Neural-network predictions:

[ML-r2SCAN meta-GGA] bcc Cr, isolated Rh solute atom: heat of solution with respect to the pure elemental solute = 0.2 eV
[ML-r2SCAN+rVV10] monolayer PtSe2 on HfSiS: unrelaxed W_sep = 0.3 J/m²
[ML-r2SCAN+rVV10] LaHfSbO5 [P4/mmm]: estimated VBM–CBM gap = 1.2 eV
[ML-r2SCAN meta-GGA] monoclinic ordered Sr0.75Ca0.25TiO3 [No. 6]: isotope-pure κ_ph at T = 300 K, averaged over directions (BTE, r2SCAN) = 3.0 W/m·K
[ML-HSE06 hybrid DFT] LaBiAl2S6 [Pmn21]: optical permittivity ε_opt = 6.8
[ML-r2SCAN meta-GGA] trigonal ThScNiSe2 [No. 164]: B_0 = 84 GPa
[ML-r2SCAN+rVV10] trigonal Cu3Pb(OH)6Br2 [No. 164]: m_h = 3.2 m_e
[ML-r2SCAN with HSE06 band edges] Pt7Cu in contact with Ge(001) (remark: this method failed a lab check): n-SBH = 0.7 eV
[ML-r2SCAN meta-GGA] tetragonal Sc4CrNi2Pt2C3 [No. 123]: Drude plasma frequency = 3.4 eV
[ML-HSE06 with spin–orbit coupling] InxGa1−xAs (x = 0.875)/Zn0.25Cd0.1875Mg0.5625S0.375Se0.625 on GaAs(001) (remark: this method failed a lab check): CBO (Zn0.25Cd0.1875Mg0.5625S0.375Se0.625 relative to In0.875Ga0.125As) = 0.8 eV
[ML-r2SCAN with hybrid band edges] a-Sm2Hf2O7/InGaAs2 stack (remark: a learned potential made the glass; this method failed a lab check; 4f levels left out): conduction band offset (Sm2Hf2O7 relative to InGaAs2) = 2.8 eV
[ML-r2SCAN+rVV10] triclinic C16H14RuSe6Rh4 [No. 2]: conduction-band effective mass = 3 m_e
[ML-r2SCAN with HSE06's shift] glassy Ba43.3B5.4O51.3 (remark: a learned potential made the glass; this method failed a lab check): estimated optical band gap (Tauc) = 3.6 eV
[ML-r2SCAN with HSE06 band edges] orthorhombic ReAlSi [No. 43], Mo_Re defect (remark: further charges may be stable): (0/+1) thermodynamic transition level above the valence band edge = 0.2 eV
[ML-r2SCAN+rVV10] Ni(111)/ML ZrS2: unrelaxed W_sep = 1.6 J/m²
[ML-r2SCAN meta-GGA] rhombohedral KLaO2 [No. 166]: conduction-band effective mass = 0.9 m_e
[ML-r2SCAN+rVV10 with HSE06 band edges] 1T'-MoTe2(001) on top of cubic C(100) (remark: this method failed a lab check): n-SBH = 3.9 eV
[ML-r2SCAN meta-GGA] trigonal Ba2As2O7 [No. 147]: B_0 = 53 GPa
[ML-r2SCAN+rVV10] cubic ScF3(100)/tetragonal CaHI(001) stack (remark: this method failed a lab check): work of separation per unit area = 0.2 J/m²
[ML-r2SCAN+rVV10] tetragonal SrSe3 [No. 113] (remark: without LO-TO splitting): maximum zone-center phonon frequency (no LO-TO splitting) = 252 1/cm
[an ML model of a learned potential] glassy Si–Ta–Y–O–N (23.2 at.% Si, 10.3 at.% Ta, 2.1 at.% Y, 42.5 at.% O and 21.9 at.% N): ρ = 4.4 g/cm^3
[ML-r2SCAN meta-GGA] NaGd2Te3 [Immm], (011) surface: surface energy = 0.5 J/m²
[ML-r2SCAN+rVV10] monoclinic Ba3In2Te6 [No. 15]: conduction-band effective mass = 0.7 m_e
[ML-r2SCAN on a learned potential's paths] trigonal Mn5Ta4O15 [No. 165], vacancy-mediated Mn self-diffusion, ion charge: 2, path: the easiest: migration energy = 1.1 eV
[ML-r2SCAN meta-GGA] Zn2TiSnP4 [Pmn21], (010) surface: E_vac − E_VBM = 5.5 eV
[ML-r2SCAN with HSE06 band edges] orthorhombic CsCdAl2As3 [No. 40], V_As defect (remark: further charges may be stable): (-1/0) thermodynamic transition level above the valence band edge = 1.0 eV
[ML-r2SCAN meta-GGA] Ba3Ir4Ge2 [P-3m1], (01-11) surface: electron work function = 2.7 eV
[ML-r2SCAN meta-GGA] tetragonal Ge (112) [No. 88]: electron work function = 4.7 eV
[ML-r2SCAN+rVV10] RuAl(110)/Ta-terminated Ta2N(10−11) (remark: this method failed a lab check): interface separation energy = 4.7 J/m²
[ML-r2SCAN meta-GGA] orthorhombic Zr3Co4B8Ru3 [No. 29]: estimated VBM–CBM gap = 0.0 eV
[ML-r2SCAN meta-GGA] monoclinic BiCrO4F [No. 12]: static ε_r = 20
[ML-r2SCAN meta-GGA] tetragonal Zr2Nb13Cr3Fe7Ru6 [No. 129]: shear modulus = 86 GPa